Throughout this document, values are a machine-learned model's estimates of what the named functional would produce, not calculations or measurements. Some random noise has been added.

As for the amorphous Al2O3/Si(100) heterointerface hosting Ag at an interstitial site (remark: an idealized interface; a learned potential made the glass), the segregation energy (best interface site versus semiconductor bulk, negative values favour pile-up) with estimated r2SCAN comes out at -1.0 eV.
Question: For an interface between Ta and Si(100) containing interstitial H (remark: an idealized interface), what is the interface segregation energy (referenced to the dopant inside the semiconductor, negative if the best interface site attracts it) in estimated r2SCAN? Answer: -2.30 eV.
[estimated r2SCAN] The interface segregation energy for the Ag interstitial at the junction of PdSi and SiGe(110) (remark: an idealized interface) is about -2.3 eV.
If you need the segregation energy (best interface site versus semiconductor bulk, negative values favour pile-up) for a single O interstitial at an interface site in the In/Si(111) stack (remark: an idealized interface), estimated r2SCAN gives 0.0 eV.
